None of the values below was calculated or measured; each is a machine-learned estimate of what the named method would yield. Some random noise has been added.

Question: For In on the Ca sublattice in the first coordination shell of a single Nb atom replacing Ca in CaF2, what is the pair binding energy (neutral charge states, negative if unbound) in surrogate HSE06? Answer: 0.6 eV.
Surrogate HSE06 puts the pair binding energy (neutral charge states, negative if unbound) for Bi occupying one Ge site in the first coordination shell of the Cr interstitial in SiGe at 0.0 eV.
Here the segregation energy (negative when the best interface site is more stable than a site inside the semiconductor) for an extra Pd atom between lattice sites at the interface between Re (hcp) and SiGe(001) (remark: an idealized interface) is given by surrogate r2SCAN as -1.91 eV.
If surrogate r2SCAN+rVV10 is used for Ti-ended Ti5Si3(10-11) (Mn5Si3 structure) coated with Ti(0001), with 6.6 atoms/nm² of Cl at the boundary (remark: this method has passed no lab check, and failed one on pairs that react), the resulting work of adhesion (energy per area to part the interface into relaxed surfaces, leaving the impurity where the energy is lower) is about 1.2 J/m².
Turning to bixbyite Sc2O3 containing the Na interstitial and the Ni-on-Sc substitution as nearest neighbours, the surrogate HSE06 complex binding energy (sum of the two neutral formation energies minus that of the neutral pair) amounts to 2.03 eV.
